Output of a DFT surrogate (not calculations).

cubic Si(111) covered by tetragonal AgGaSe2(103), fit 2 / ML-r2SCAN+rVV10 (remark: this method failed a lab check) / work of interfacial separation 1.9 J m-2
NaAg5S3 in P6322, hexagonal / ML-HSE06 / predicted bandgap 0.8 eV
Hf17.2Zr10.1B10.1O48.9N13.8 glass / ML-r2SCAN with HSE06's shift (remark: a learned potential made the glass; this method failed a lab check) / predicted optical band gap (Tauc) 3.9 eV
diamond(100) contacted by BaSi6 / ML-r2SCAN with HSE06 band edges (remark: this method failed a lab check) / Schottky barrier to the conduction band 4.3 eV
SrGeTe3 in P21/c, monoclinic / ML-r2SCAN+rVV10 / predicted bandgap 0.7 eV
Sr4CaS5 in I4/mmm, Bi on S's site, in the growth that favours it most / ML-r2SCAN+rVV10 with HSE06 band edges (remark: further charges may be stable) / defect formation energy E^f for a mid-gap Fermi level 1.4 eV
NaLi7I8 in Fm-3m, cubic / ML-r2SCAN and r2SCAN+rVV10 / high-frequency dielectric constant 3.7
β-AlGaO3/β-Al1.5Ga0.5O3 on β-Al0.5Ga1.5O3(010) / an ML model of a dielectric-dependent hybrid + SOC (remark: this method failed a lab check) / valence-band edge of the first layer above that of the second layer 0.1 eV
Nb2Al3Bi2O2F23 in Cm, monoclinic / ML-r2SCAN / effective mass of a hole (m*_h) 17 m_e
tetragonal YVO4(100) covered by rhombohedral KPrS2(10-11) / ML-r2SCAN+rVV10 (remark: this method failed a lab check) / work of interfacial separation 0.6 J m-2
AgCuFeCrO4 in P2/m, monoclinic / ML-PBE0 / formation energy from the elements -1.5 eV per atom
PrMnGe in P4/nmm, tetragonal / ML-r2SCAN (remark: 4f levels left out) / predicted bandgap 0.0 eV
F-43m InAs(110) on F-43m InSb(111)B, fit 2 / ML-r2SCAN+rVV10 with HSE06 band edges / valence-band edge of the film above that of the substrate -0.5 eV
Al14.7Ti12.9Hf6.1Ge2.1O64.2 glass / ML-r2SCAN+rVV10 (remark: a learned potential made the glass) / density ρ 4.8 g/cc
amorphous SiO2–HfO2 dielectric stack incorporating a layer of Zr–Ca–O with cation fractions of 75% Zr and 25% Ca / ML-r2SCAN (remark: a learned potential made the glass; this method failed a lab check; the HfO2 is largely crystalline) / change in threshold voltage -0.30 V
La2Pd4SnP3 in P-4m2 / ML-r2SCAN / Drude plasma frequency 3.8 eV
SrCa7Zn16N16 in Pm, monoclinic / ML-r2SCAN (remark: without LO-TO splitting) / highest-frequency Γ mode without LO–TO splitting 610 cm-1
germanium-arsenic-antimony-tellurium-selenium glass (4 at.% Ge, 22 at.% As, 18 at.% Sb, 47 at.% Te and 9 at.% Se) / an ML model of a learned potential / density ρ 5.5 g/cc
Ag5Al7 in Pm, monoclinic / ML-r2SCAN / formation energy from the elements 0.0 eV per atom
germanium-arsenic-selenium-oxygen glass (20 at.% Ge, 10 at.% As, 7 at.% Se and 63 at.% O) / ML-r2SCAN+D3 (remark: a learned potential made the glass) / predicted band gap (tail states excluded) 3.2 eV
BiOBr(0 0 1) surface in P4/nmm, tetragonal / an ML model of the study of adsorption in HSE06+D4 (starting from r2SCAN+rVV10's structures) / energy of adsorption of CO from the D4-corrected HSE06 hybrid functional -0.2 eV
C7H5NO5Pb in P21/c, (10-1) surface, from the bulk band edges / ML-HSE06 / ionization potential (IP) 6.5 eV
Fm-3m Au(111) on Pc Ag2ZnSiO4(010) / ML-r2SCAN+rVV10 (remark: this method failed a lab check) / work of interfacial separation 1.2 J m-2
Y3NiAlS7 in P63, hexagonal / ML-r2SCAN / predicted bandgap 1.6 eV